Calculated results with some random noise added

4H-SiC, ($\mathrm{C_{i}}$ + $\mathrm{O_{i}}$) complex / approximate HSE / pair binding energy (> 0 is attractive) for ($\mathrm{C_{i}}$-$\mathrm{O_{i}}$)[0] formed from $\mathrm{C_{i}}$[0] + $\mathrm{O_{i}}$[0] 2.77 eV
m-HfO$_2$, ($\mathrm{Ba_{Hf}}$ + $\mathrm{Mg_{Hf}}$) complex / approximate HSE / pair binding energy (> 0 is attractive) for E$_F$ at midgap -0.31 eV